At the ML-r²SCAN+rVV10 level, the (0 1 0) face of Mn₂TiTe₆ [#25] shows a surface energy σ of 0.24 J/m2.
According to ML-r²SCAN+rVV10, the (1 1 1) face of Ag₂PbHgTe₃S [#8] has a surface energy σ of 0.34 J/m2.